Rough figures, taken from calculations and perturbed at random

{"formula": "baddeleyite-type HfO2", "case": "first-neighbour pair formed by a single Mg atom replacing Hf and Nb occupying one Hf site", "xc": "approximate HSE06", "binding energy associated with Mg_Hf(-2) + Nb_Hf(+1) → Mg_Hf–Nb_Hf(-1) [eV]": 0.84}
{"formula": "4H-SiC", "case": "substitutional P on the C site in the first coordination shell of Si at a site normally held by C", "xc": "approximate HSE06", "defect-pair binding energy for P_C(+1) + Si_C(+1) → P_C–Si_C(+2) [eV]": -0.43}
{"formula": "monoclinic ZrO2", "sg": "P21/c", "case": "complex of strontium in place of one zirconium atom and a H_i interstitial", "xc": "approximate HSE06", "binding energy with the Fermi level at the conduction band's bottom [eV]": -0.01}
{"formula": "α-Al2O3", "case": "C occupying one Al site with substitutional Ca on the Al site as its nearest neighbour", "xc": "approximate HSE06", "binding energy of the -1 complex [eV]": 0.26}